{"formula": "K(110) on Si-ended La2SiO5(010) (X1 oxyorthosilicate structure)", "xc": "ML-r2SCAN+rVV10", "remark": "this method failed a lab check", "ideal work of separation [J m-2]": 0.5}
{"formula": "orthorhombic CaInI₃", "sg": "Cmcm, No. 63", "xc": "ML-r2SCAN+rVV10", "ΔE_f [eV/atom]": -1.3}
{"formula": "ML BiOCl/Al(111)", "xc": "ML-r2SCAN+rVV10 with HSE06 band edges", "remark": "this method failed a lab check", "Schottky barrier height for electrons [eV]": -0.3}
{"formula": "hexagonal La₃TaC₄", "sg": "P6̄m2, No. 187", "case": "(202̄1) face", "xc": "an ML model of the study of adsorption in HSE06 (starting from r2SCAN's structures)", "ΔE_N* (HSE06) [eV]": -2.0}
{"formula": "Bi₂Se₃(0001) [R3̄m]/SrZnO₂(101) [Pnma] heterojunction", "xc": "ML-r2SCAN+rVV10 with HSE06 band edges", "VBO (film relative to the substrate) [eV]": -0.1}
{"formula": "tetragonal V₄MnFe₃", "sg": "P4̄m2, No. 115", "case": "(210) face", "xc": "ML-r2SCAN", "surface energy [J m-2]": 2.6}
{"formula": "tetragonal Ag₂ZnSnS₄ (AZTS)", "sg": "I4̄2m, No. 121", "case": "V(Ag)× defect, Ag-rich conditions", "xc": "ML-r2SCAN", "formation enthalpy [eV]": 0.7}
{"formula": "orthorhombic PaFe", "sg": "Cmcm, No. 63", "case": "V(Fe)× defect, Fe-rich conditions", "xc": "ML-r2SCAN", "formation enthalpy [eV]": 1.1}
{"formula": "triclinic AsTeS₂", "sg": "P1, No. 1", "case": "T = 300 K", "xc": "ML-r2SCAN", "κ_lat without phonon-isotope scattering [W/(m·K)]": 0.6}
{"formula": "hexagonal Zr₅Te₃", "sg": "P6₃/mcm, No. 193", "xc": "ML-r2SCAN", "ΔE_f [eV/atom]": -0.7}
{"formula": "Sr2CuF6", "sg": "P-3m1", "xc": "ML-r2SCAN+U", "estimated bandgap [eV]": 2.3}
{"formula": "amorphous NiGeAsTe (atomic ratio Ni:Ge:As:Te = 15:8:22:55)", "xc": "ML-r2SCAN+rVV10", "remark": "a learned potential made the glass", "density [g/cc]": 5.5}